# Learned estimates of DFT results (not calculations)

- Rb3Zn4InF12 in Im-3m, F migration by the vacancy mechanism, charge: -1, path: the easiest: ML-HSE06 on a learned potential's paths activation energy for migration 0.39 eV
- Al<sub>2</sub>ScMgNaPo<sub>6</sub> in I-4, No. 82: ML-r²SCAN+rVV10 ΔE<sub>f</sub> -0.60 eV atom⁻¹
- Nb<sub>24.3</sub>Y<sub>9.3</sub>Ti<sub>3.7</sub>O<sub>23.8</sub>N<sub>38.9</sub> glass: ML-r²SCAN+rVV10 (remark: a learned potential made the glass) dens. 5.22 g/cm³
- BaLiBF<sub>6</sub> in P-31c, No. 163: ML-r²SCAN electron effective mass 0.63 m₀
- Sr<sub>3</sub>Ba<sub>2</sub>As<sub>3</sub>ClO<sub>12</sub> in P6<sub>3</sub>/m, No. 176: ML-r²SCAN bulk modulus K 67 GPa
- ZnHf<sub>3</sub>N in P222<sub>1</sub>, No. 17: ML-r²SCAN+rVV10 rigidity modulus 93 GPa
- V4AuSb2 in I4/mcm: ML-r²SCAN estimated band gap 0.00 eV
- YPb<sub>2</sub> deposited on GaN(000-1): ML-r²SCAN specific interface energy γ<sub>i</sub> 0.61 J/m²
- Cs2HgPo in Fm-3m: ML-r²SCAN+rVV10 ΔE<sub>f</sub> -0.83 eV atom⁻¹
- Sn-W-Ge-Si-O glass (cation ratio Sn:W:Ge:Si = 29:28:26:17): ML-r²SCAN+rVV10 (remark: a learned potential made the glass) dens. 4.85 g/cm³
- Tc impurity in Cu at T = 650 K: ML-r²SCAN segregation free energy at grain boundaries (ΔF<sub>seg</sub>) -0.30 eV
- Sc<sub>2</sub>O<sub>3</sub> (scandium(III) oxide) in Ia-3, No. 206, Sc<sub>i</sub> diffusion, ion charge: 3, path: the easiest: ML-HSE06 on a learned potential's paths activation energy for migration 1.80 eV
- InSi<sub>18</sub>As<sub>6</sub> in P2<sub>1</sub>2<sub>1</sub>2<sub>1</sub>, No. 19: ML-r²SCAN ΔE<sub>f</sub> 0.02 eV atom⁻¹
- amorphous SiO<sub>2</sub>/HfO<sub>2</sub> gate stack with 50% Mg–50% Zr oxide dipole layer: ML-r²SCAN (remark: a learned potential made the glass; this method failed a lab check; the HfO2 is largely crystalline) ΔV<sub>T</sub> -0.186 V
- ZrGa<sub>6</sub>Si in P-6m2, No. 187, (11-20) facet: ML-r²SCAN surface formation energy 0.75 J/m²
- 1L PdSe<sub>2</sub> on a Cu(111) electrode: ML-r²SCAN+rVV10 with HSE06 band edges (remark: this method failed a lab check) electron injection barrier 0.91 eV
- MnSe<sub>2</sub>O<sub>4</sub> in Fd-3m, No. 227: ML-r²SCAN+U estimated band gap 2.92 eV
- Sc<sub>5</sub>Si<sub>3</sub> deposited on Si(111), with interfacial Sc: ML-r²SCAN specific interface energy γ<sub>i</sub> 0.27 J/m²
- InZr<sub>4</sub>N in P2/m, No. 10, (1 1 1) facet: ML-r²SCAN surface formation energy 1.62 J/m²
- PtSr<sub>2</sub>Ge in Amm2, No. 38: ML-r²SCAN direction-averaged coefficient of linear thermal expansion (CLTE) at 300 K 14.9 ppm/°C
- ordered Cu3Ta0.5Nb0.5S4 in F-43m, S monovacancy: ML-HSE06 (remark: further charges may be stable) trap level E<sub>t</sub> − E<sub>v</sub> (0/+1) 1.01 eV
- Li<sub>7</sub>PS<sub>6</sub> in P2<sub>1</sub>3, No. 198, v<sub>S</sub> center, Δμ at the growth limit of lowest defect ΔH<sub>f</sub>: ML-r²SCAN with HSE06 band edges (remark: further charges may be stable) energy of defect formation with the Fermi level at the gap centre 1.30 eV
- GaCo<sub>3</sub> in Fm-3m, No. 225, (3 1 1) facet: ML-PBEsol surface formation energy 2.37 J/m²
- Te-Se-Sb glass (36 at.% Se and 10 at.% Sb, balance Te): an ML model of a learned potential dens. 5.40 g/cm³